Calculated results with some random noise added

formula	space group	case	theory	remark	result
theta-alumina	-	nearest-neighbor F<sub>O</sub>–F<sub>O</sub> pair	approximate HSE06	-	pairing energy for neutral pair from neutral constituents (energy released on pairing) 1.64 eV
α-quartz silica	-	nearest-neighbor C<sub>Si</sub>–Vac<sub>O</sub> pair	approximate HSE06	some electrons of C_Si(-2) may be the host's own; the host may rearrange around C_Si(-2)	pairing energy for C<sub>Si</sub>[-2] + Vac<sub>O</sub>[0] -> (C<sub>Si</sub>–Vac<sub>O</sub>)[-2] (energy released on pairing) 1.61 eV
HfZrO<sub>4</sub> (HZO)	Pc	nearest-neighbor Sr<sub>Hf</sub>–Ta<sub>Hf</sub> pair, long-range-ordered alloy	approximate HSE06	Sr_Hf–Ta_Hf(-6) can rearrange into a lower defect; some electrons of Sr_Hf–Ta_Hf(-6) may be the host's own; Sr_Hf–Ta_Hf(-6) may not be converged; some electrons of Ta_Hf(-4) may be the host's own	pairing energy for Sr<sub>Hf</sub>[-2] + Ta<sub>Hf</sub>[-4] -> (Sr<sub>Hf</sub>–Ta<sub>Hf</sub>)[-6] (energy released on pairing) -0.78 eV